Rough figures, taken from calculations and perturbed at random.

If approximate PBE0 is used for Hf on Si's site next to Hf on Si's site in β-Si3N4 (P63/m), the resulting E_bind (Hf(Si) (q = -1) + Hf(Si) (q = 0) → (Hf(Si)–Hf(Si)) (q = -1), positive if bound) is about 0.62 eV.
In approximate HSE, the E_bind (Fermi level at the conduction band minimum, positive if bound) associated with substitutional C on the O site paired with substitutional Zn on the Al site in α-Al2O3 (remark: C_O–Zn_Al(-3) has rearranged away from the named sites) is 0.09 eV.
For substitutional N on the O site paired with a vacant O site in hexagonal La2O3 (remark: N_O–v_O(+6) has rearranged away from the named sites; N_O–v_O(+6) may not be converged; N_O(+4) may not be converged; a level of N_O–v_O may be missing), the E_bind (N(O) (q = +4) + Va(O) (q = +2) → (N(O)–Va(O)) (q = +6), positive if bound) expected from approximate HSE is about -0.9 eV.
Within the approximate HSE approximation, the E_bind (B(C) (q = 0) + Be(Si) (q = -1) → (B(C)–Be(Si)) (q = -1), positive if bound) for B on C's site next to Be on Si's site in 4H-SiC (P63mc) (remark: B_C–Be_Si can rearrange into a lower defect) takes the value about 1.7 eV.
For a system consisting of C on N's site next to S on N's site in BN (F-43m), the approximate HSE E_bind (Fermi level at the conduction band minimum, positive if bound) is 1.2 eV.
